Machine-learning estimates, not calculations

compound & space group & case & theory & result \\
\hline
4H-SiC & - & Na_C substitutional defect paired with Pd substituting for C at nearest-neighbour distance & ML-predicted HSE06 & charge-conserving binding energy for Na_C(-1) + Pd_C(-1) → Na_C–Pd_C(-2) 1.48 eV \\
HfZrO4 & Pc & vacancy of Hf next to a vacancy of Zr, an ordered alloy & surrogate HSE06 & binding energy (positive if they attract) (between neutral defects) 1.33 eV \\
theta-Al2O3 & - & substitutional Zn on the Al site immediately neighbouring C on the Al sublattice & ML-predicted HSE06 & binding energy of the pair in charge state -2 -0.08 eV \\
monoclinic HfO2 & - & substitutional Li on the Hf sublattice paired with W on the Hf site & ML-estimated HSE06 & equilibrium binding energy at the host's own trapped hole's level -0.25 eV \\
orthorhombic Si2N2O & - & vacant nitrogen site next to a nitrogen vacancy & surrogate HSE06 & binding energy at E_F = the valence band's top -2.01 eV \\
wurtzite AlN & - & Ca on the Al sublattice adjacent to the As_N substitutional defect & ML-estimated HSE06 & fixed-charge binding energy (q = +3) 2.43 eV \\
wurtzite GaN & P63mc & nearest-neighbour configuration of W occupying one Ga site and one O atom in place of a host N atom & ML-estimated HSE06 & binding energy with pair and constituents neutral 0.61 eV \\
bixbyite Y2O3 & - & 1NN complex of As on the O sublattice with Hf substituting for Y & ML-HSE06 & binding energy (positive if they attract) (between neutral defects) 3.27 eV \\
litharge-type SnO & - & Al on Sn's site next to Be on Sn's site & surrogate HSE06 & binding energy (positive if they attract) (between neutral defects) 0.23 eV \\
2H-MoS2 & - & single Se atom replacing S with B occupying one Mo site as its nearest neighbour & surrogate HSE06 & binding energy for B_Mo(-3) + Se_S(0) → B_Mo–Se_S(-3) 0.08 eV \\
zinc-blende SiGe & F-43m & complex of substitutional N on the Ge sublattice and a Co interstitial, an ordered alloy & surrogate HSE06 & energy gain upon N_Ge(-1) + Co_i(+1) → N_Ge–Co_i(0) 1.27 eV \\
beta-Ga2O3 & - & single O vacancy as a nearest neighbour of the F interstitial & surrogate HSE06 & binding energy for E_F pinned at the conduction band's bottom 0.73 eV \\
InGaZnO4 & P2/m & Fe on Zn's site next to Si on Zn's site, an ordered alloy & surrogate HSE06 & defect-pair binding energy for Fe_Zn(0) + Si_Zn(+2) → Fe_Zn–Si_Zn(+2) 0.13 eV \\
C & Fd-3m & In_C-P_C complex & ML-predicted HSE06 & binding energy (positive if they attract) (between neutral defects) 2.9 eV \\
h-BN & P63/mmc & Nb on the B sublattice and the Na_i defect on neighbouring sites & ML-predicted HSE06 & binding energy evaluated at the conduction band's bottom 2.85 eV \\
α-quartz SiO2 & P3221 & complex of Mg occupying one Si site and the Si_i defect at nearest-neighbour separation & ML-HSE06 & binding energy of the pair in charge state +2 4.5 eV \\
cubic In2O3 & - & single Ga atom replacing In next to a single Ag atom replacing In & ML-estimated HSE06 & neutral-state association energy 0.23 eV \\
monoclinic ZrO2 & P21/c & Cu_Zr-F_O pair & ML-HSE06 & binding energy (positive if they attract) (Fermi level at the host's own trapped hole's level) 0.1 eV \\
ZrSiO4 & I41/amd & F in place of one O atom beside substitutional As on the O sublattice & ML-predicted HSE06 & association energy for As_O(-1) + F_O(+1) → As_O–F_O(0) 0.91 eV \\
rutile SnO2 & - & Li_Sn-Si_O complex & estimated HSE06 & reaction energy gain for Li_Sn(-2) + Si_O(+4) → Li_Sn–Si_O(+2) 6.72 eV \\
zinc-blende CdTe & - & Ga_Cd-N_i pair & ML-estimated HSE06 & stabilization energy of the pair in Ga_Cd(+1) + N_i(0) → Ga_Cd–N_i(+1) 0.31 eV \\
zinc-blende GaAs & - & In on Ga's site next to interstitial Co & estimated HSE06 & fixed-charge binding energy for In_Ga(0) + Co_i(+1) → In_Ga–Co_i(+1) 0 eV \\
β-Si3N4 & - & Ag in place of one Si atom next to an Y_Si substitution & surrogate HSE06 & binding energy for Ag_Si(0) + Y_Si(-1) → Ag_Si–Y_Si(-1) 0.64 eV \\
tetragonal SrTiO3 & - & V_Ti-Li_i complex & ML-HSE06 & binding energy (positive if they attract) (Fermi level at mid-gap) 1.2 eV \\